Estimates for ideal, clean interfaces

## ErSb(100) (Fm-3m)/Ti5Si4(001) (P41212)
ML-r2SCAN+rVV10 results
work of separation per unit area: 1.8 J/m2

## Bi(0001) coating on N-ended δ-MoN-structured MoN(11−20)
ML-r2SCAN+rVV10 results
remark: this method has passed no lab check, and failed one on pairs that react
interface separation energy: 0.5 J/m2

## Ga2AsP(100) (P-4m2) [zincblende (110)]/CaTiO3(010) (Pnma)
ML-r2SCAN+rVV10 results
work of separation per unit area: 0.6 J/m2

## P63mc CdBr2(0001) [4H polytype] on F-43m InP(111)B
ML-r2SCAN+rVV10 results
work of separation per unit area: 0.2 J/m2

## RuAl(100) (Pm-3m)/SrHCl(001) (P4/nmm)
ML-r2SCAN+rVV10 results
remark: this method failed a lab check: work of separation
work of separation per unit area: 1.1 J/m2

## Ni3N(10-11) (P6322)/RbTmO2(0001) (R-3m)
ML-r2SCAN+rVV10 results
remark: this method failed a lab check: work of separation
work of separation per unit area: 0.6 J/m2

## La(0001) (P63/mmc)/Mo(111) (Im-3m)
ML-r2SCAN+rVV10 results
work of separation per unit area: 3.2 J/m2

## P-3m1 HfSe2(0001) on Pmc21 InGaN2(010) [wurtzite (10-10)]
ML-r2SCAN+rVV10 results
work of separation per unit area: 0.5 J/m2

## Ag(111) (Fm-3m)/Ta5N6(0001) (P63/mcm)
ML-r2SCAN+rVV10 results
work of separation per unit area: 2.1 J/m2

## NiB(010) (Cmcm)/ZnAs(100) (Pbca)
ML-r2SCAN+rVV10 results
remark: this method failed a lab check: work of separation
work of separation per unit area: 1.3 J/m2

## Pm-3m CoAl(111) on Fm-3m Rh(111)
ML-r2SCAN+rVV10 results
work of separation per unit area: 4.7 J/m2

## NdSe(100) (Fm-3m)/FeAl6(001) (Cmcm)
ML-r2SCAN+rVV10 results
work of separation per unit area: 1.5 J/m2

## HoTl(110) (Pm-3m)/Pt6Si5(001) (P21/m)
ML-r2SCAN+rVV10 results
work of separation per unit area: 3 J/m2

## Pd3S(110) (Cmcm)/LuIr2(111) (Fd-3m)
ML-r2SCAN+rVV10 results
work of separation per unit area: 3.8 J/m2

## P63/mmc C(0001) on P-6m2 GaSe(0001)
ML-r2SCAN+rVV10 results
remark: this method failed a lab check: work of separation
work of separation per unit area: 0.3 J/m2

## MoSi2(001) (I4/mmm)/TaSi2(10-10) (P6422)
ML-r2SCAN+rVV10 results
work of separation per unit area: 3.3 J/m2